Cr(110)/1L GeS junction / ML-r2SCAN+rVV10 / work per unit area to rigidly separate the interface: 4.61 J/m^2
monoclinic Cu<sub>7</sub>AuGa<sub>8</sub>O<sub>16</sub> (C2/m), V<sub>O</sub>[0] defect, O-rich / ML-r²SCAN / defect formation energy: 4.25 eV
monoclinic Cs<sub>2</sub>Ba<sub>3</sub>Bi<sub>4</sub> (P2<sub>1</sub>/c), at 300 K / ML-r2SCAN+rVV10 / isotopically pure κ<sub>ph</sub>: 0.52 W/(m·K)
W(110) deposited on LaScO<sub>3</sub>(010) / ML-r2SCAN+rVV10 with HSE06 band edges / Schottky barrier height for electrons: 2.29 eV
a-S<sub>55</sub>Se<sub>20</sub>Ge<sub>13</sub>Si<sub>12</sub> / ML-r2SCAN+D3 (remark: a learned potential made the glass) / per-atom formation energy: -0.31 eV/atom
hexagonal Ba<sub>3</sub>(BO<sub>3</sub>)As (P6<sub>3</sub>/mmc) / ML-HSE / optical permittivity ε<sub>opt</sub>: 4.72
Pd4Pt3S8 (Fm-3m) / ML-r2SCAN+rVV10 / direction-averaged coefficient of linear thermal expansion (CLTE) at 300 K: 5.3 ×10⁻⁶ K⁻¹
LiCuO2 (C2/m), at 300 K / ML-r²SCAN / isotopically pure κ<sub>ph</sub>: 15.4 W/(m·K)
amorphous Ba60B26Si14 oxynitride with 41% N / ML-r²SCAN (remark: a learned potential made the glass) / ε(0): 14.4
Ir(111) deposited on MgTiO<sub>3</sub>(0001) / ML-r2SCAN+rVV10 with HSE06 band edges / Schottky barrier height for electrons: 3.01 eV
MgGaAsS (R3m) / ML-r²SCAN / m<sub>h</sub>*: 0.47 m0
AlGaAs<sub>2</sub>(110)–Nb<sub>3</sub>Pb interface / ML-r2SCAN with HSE06 band edges (remark: this method failed a lab check) / Schottky barrier height for electrons: 0.86 eV
rhombohedral La<sub>9</sub>Zn<sub>16</sub>Ir<sub>8</sub>Rh<sub>3</sub> (R-3m) / ML-r²SCAN / plasma frequency ω<sub>p</sub>: 2.48 eV
a-Ta<sub>2</sub>O<sub>5</sub>-ZrO<sub>2</sub>-La<sub>2</sub>O<sub>3</sub> (molar ratio 33.6:47.3:19.1) / ML-r2SCAN+rVV10 (remark: a learned potential made the glass) / energy of formation ΔE<sub>f</sub>: -3.44 eV/atom
tetragonal Zr<sub>3</sub>Ge (I-4) / ML-r²SCAN / plasma frequency ω<sub>p</sub>: 1.65 eV
tetragonal Sc<sub>3</sub>Ir<sub>2</sub>Zn (P4/mmm) / ML-r²SCAN / estimated energy gap: 0.00 eV